Neural-network predictions for possibly hypothetical materials (not simulated directly):

Calculations on the ZnSe/In0.5Ga0.5As0.125P0.875 heterojunction, (001) orientation, at the in-plane lattice constant of InP with ML-HSE06 + SOC (remark: this method failed a lab check) yield a conduction band offset (In0.5Ga0.5As0.125P0.875 relative to ZnSe) of -0.14 eV.